# ML estimates for known or invented materials

| crystal | space group | case | functional | ionization energy [eV] |
|---|---|---|---|---|
| NaYTe₂ | No. 166 | (0001)-oriented surface | ML-r²SCAN | 3.31 |
| CdBeS₂ | No. 115 | (112)-oriented surface | ML-r²SCAN | 6.34 |
| CuIn5Se8 | C2 | (11-1) surface | ML-r2SCAN+rVV10 | 5.59 |
| La₂Si₂As₂N₃H | No. 4 | (102)-oriented surface | ML-PBEsol | 3.87 |
| HfZnRuOF8 | R-3 | (02-21) surface | ML-r²SCAN | 6.99 |
| ScInN₂ | No. 62 | (130)-oriented surface | ML-r²SCAN | 4.54 |
| C₄H₁₀N₄O₂ | No. 15 | (201̄)-oriented surface | ML-r2SCAN+rVV10 | 5.65 |
| In2TeS2 | I41md | (110) surface | ML-r²SCAN | 5.78 |
| Cu2NiO4 | I41/amd | (001) surface | ML-r2SCAN+U | 6.23 |
| Cd₂GeO₄ | No. 157 | (101̄2)-oriented surface | ML-r²SCAN | 6.37 |
| BiAlO₃ | No. 4 | (100)-oriented surface | ML-r²SCAN | 5.93 |
| monoclinic ZnMoO₄ | - | (010)-oriented surface | ML-r2SCAN+rVV10 | 7.42 |
| perovskite GdInO₃ | - | (121)-oriented surface | ML-r²SCAN | 6.18 |
| ZrSnZnS4 | Pnma | (001) surface | ML-r2SCAN+rVV10 | 5.62 |
| SrCa4Cu2N4 | Aea2 | (010) surface | ML-r²SCAN | 2.38 |
| Na₅WSbSe₈ | No. 81 | (102)-oriented surface | ML-r2SCAN+rVV10 | 5.06 |